Machine-learning estimates (not simulated directly)

Calculations on RbTl$_{3}$Cr$_{2}$O$_{8}$(OH)$_{6}$ [R$\bar{3}$m, rhombohedral] with ML-r2SCAN meta-GGA yield a specific heat at constant volume at 298 K of 0.411 J g⁻¹ K⁻¹.
Calculations on Fe$_{2}$AlO$_{6}$ [P$\bar{3}$1m, trigonal] with ML-r2SCAN+U+rVV10 yield a specific heat at constant volume at 298 K of 0.677 J g⁻¹ K⁻¹.
With ML-r2SCAN+rVV10, we obtain for Rb$_{2}$Cu$_{2}$HfTe$_{4}$ [P$\bar{1}$, triclinic] a specific heat at constant volume at 298 K of 0.221 J g⁻¹ K⁻¹.
Calculations on Mg$_{4}$GeSi [Pmn2$_{1}$, orthorhombic] with ML-r2SCAN meta-GGA yield a specific heat at constant volume at 298 K of 0.700 J g⁻¹ K⁻¹.
With ML-r2SCAN meta-GGA, we obtain for barium indium niobate [P2$_{1}$/c, monoclinic] a specific heat at constant volume at 298 K of 0.356 J g⁻¹ K⁻¹.
With ML-r2SCAN meta-GGA, we obtain for Ti6O2N [P42/mnm] a specific heat at constant volume at 298 K of 0.546 J g⁻¹ K⁻¹.
Calculations on Cu$_{2}$HgGeTe$_{4}$ [I$\bar{4}$2m, tetragonal] with ML-r2SCAN+rVV10 yield a specific heat at constant volume at 298 K of 0.211 J g⁻¹ K⁻¹.
Calculations on ZnSiAg$_{2}$GeTe$_{4}$S [I$\bar{4}$, tetragonal] with ML-r2SCAN+rVV10 yield a specific heat at constant volume at 298 K of 0.255 J g⁻¹ K⁻¹.